Estimated by a model fitted to DFT

According to estimated r2SCAN+rVV10, hexagonal boron nitride (0001) grown on barium bromide (001) has a work of separation per unit area of 0.3 J/m^2.